Task: estimate the ML-r2SCAN+rVV10 with HSE06 band edges result for the Cr2AlC (0001)/Cu2CdSnTe4 (001) contact (remark: this method failed a lab check).
Answer: φBn 0.3 eV

Q: What does ML-r2SCAN+rVV10 with HSE06 band edges give for the ScPd3 (100)/Sr3Sn2O7 (100) contact (remark: this method failed a lab check)?
A: The φBn is 0.0 eV.

Q: What does ML-r2SCAN+rVV10 with HSE06 band edges give for the Au (110)/TbN (100) contact (remark: this method failed a lab check; 4f levels left out)?
A: The φBn is 0.0 eV.

Task: estimate the ML-r2SCAN+rVV10 with HSE06 band edges result for the NdS (100)/AlGaN2 (100) [wurtzite (11-20)] contact (remark: this method failed a lab check; 4f levels left out).
Answer: φBn 1.5 eV

Task: estimate the ML-r2SCAN+rVV10 with HSE06 band edges result for the MoB (001)/AlF3 (10-11) contact (remark: this method failed a lab check).
Answer: φBn 3.3 eV

Q: What does ML-r2SCAN+rVV10 with HSE06 band edges give for the HfSi2 (021)/RbSmS2 (0001) contact (remark: this method failed a lab check; 4f levels left out)?
A: The φBn is 2.9 eV.

Task: estimate the ML-r2SCAN+rVV10 with HSE06 band edges result for the Na (110)/Ge3N4 (10-10) contact (remark: this method failed a lab check).
Answer: φBn 1.7 eV

Task: estimate the ML-r2SCAN+rVV10 with HSE06 band edges result for the TaO2 (110)/ε-GaSe (0001) contact, fit 2 (remark: this method failed a lab check).
Answer: φBn 0.5 eV